{"compound": "Zr2ScTa4C5", "space_group": "P-1", "system": "neutral C vacancy, C-rich", "method": "ML-r2SCAN meta-GGA", "formation energy [eV]": 2.36}
{"compound": "GaCa3NaAs2Te2", "space_group": "No. 14", "system": "neutral V_Te, Te-rich", "method": "ML-r2SCAN+rVV10", "formation energy [eV]": 4.40}
{"compound": "Ca2MgPdBi4", "space_group": "I-4m2", "system": "neutral Ca vacancy, Ca-rich", "method": "ML-r2SCAN+rVV10", "formation energy [eV]": 3.08}
{"compound": "BaGePd3", "space_group": "No. 14", "system": "neutral V_Pd, Pd-rich", "method": "ML-r2SCAN meta-GGA", "formation energy [eV]": 0.98}
{"compound": "NbLi3O4", "space_group": "No. 217", "system": "neutral V_O, O-rich", "method": "ML-r2SCAN meta-GGA", "formation energy [eV]": 6.41}
{"compound": "NaBiTi2O6", "space_group": "Amm2", "system": "neutral O vacancy, O-rich", "method": "ML-r2SCAN meta-GGA", "formation energy [eV]": 4.51}
{"compound": "Ti5Se4", "space_group": "No. 87", "system": "neutral V_Ti, Ti-rich", "method": "ML-r2SCAN meta-GGA", "formation energy [eV]": 0.91}
{"compound": "GaHgCu2TeS3", "space_group": "No. 8", "system": "neutral V_Cu, Cu-rich", "method": "ML-r2SCAN meta-GGA", "formation energy [eV]": 0.89}
{"compound": "TiSc5N6", "space_group": "No. 12", "system": "neutral V_Sc, Sc-rich", "method": "ML-r2SCAN meta-GGA", "formation energy [eV]": 5.74}
{"compound": "Ag3Mn3Ti2O10", "space_group": "P-1", "system": "neutral O vacancy, O-rich", "method": "ML-r2SCAN+U", "formation energy [eV]": 2.97}
{"compound": "AlLu3O6", "space_group": "No. 114", "system": "neutral V_Lu, Lu-rich", "method": "ML-r2SCAN meta-GGA", "formation energy [eV]": 13.47}
{"compound": "InMgGa2", "space_group": "No. 225", "system": "neutral V_Ga, Ga-rich", "method": "ML-r2SCAN meta-GGA", "formation energy [eV]": -0.19}
{"compound": "Sn4Y10Ge3C", "space_group": "No. 55", "system": "neutral V_Y, Y-rich", "method": "ML-r2SCAN meta-GGA", "formation energy [eV]": 2.76}
{"compound": "Hf3ScP2S2", "space_group": "No. 156", "system": "neutral V_Sc, Sc-rich", "method": "ML-r2SCAN meta-GGA", "formation energy [eV]": 2.68}
{"compound": "BaNb2O4", "space_group": "Pbcm", "system": "neutral O vacancy, O-rich", "method": "ML-r2SCAN meta-GGA", "formation energy [eV]": 5.78}
{"compound": "Au2Ta3N", "space_group": "No. 213", "system": "neutral V_Ta, Ta-rich", "method": "ML-r2SCAN meta-GGA", "formation energy [eV]": 2.37}
{"compound": "Ni4Mn3", "space_group": "No. 139", "system": "neutral V_Ni, Ni-rich", "method": "ML-r2SCAN meta-GGA", "formation energy [eV]": 1.66}
{"compound": "Al6Cu3Ir", "space_group": "No. 156", "system": "neutral V_Al, Al-rich", "method": "ML-DFT (PBEsol)", "formation energy [eV]": 1.51}
{"compound": "Sc6AuSe3S2", "space_group": "No. 12", "system": "neutral V_S, S-rich", "method": "ML-r2SCAN meta-GGA", "formation energy [eV]": 4.65}
{"compound": "Hg2Zn4Al3Li3Te12", "space_group": "No. 15", "system": "neutral V_Li, Li-rich", "method": "ML-r2SCAN+rVV10", "formation energy [eV]": 2.29}
{"compound": "IrSc4Sb", "space_group": "No. 11", "system": "neutral V_Sb, Sb-rich", "method": "ML-r2SCAN meta-GGA", "formation energy [eV]": 3.80}
{"compound": "Ir2MnAl", "space_group": "Fm-3m", "system": "neutral Ir vacancy, Ir-rich", "method": "ML-r2SCAN meta-GGA", "formation energy [eV]": 1.05}
{"compound": "PtCsN", "space_group": "No. 131", "system": "neutral V_N, N-rich", "method": "ML-r2SCAN meta-GGA", "formation energy [eV]": 2.90}
{"compound": "Pt3PdNi4", "space_group": "No. 123", "system": "neutral V_Pt, Pt-rich", "method": "ML-r2SCAN meta-GGA", "formation energy [eV]": 1.73}